Fe2Ru3RhAu6 [P4/mmm] by ML-r2SCAN meta-GGA => mean atomic volume 16 Å3/atom
Ta4Nb10V3Mo16 [#123] by ML-r2SCAN meta-GGA => mean atomic volume 16 Å3/atom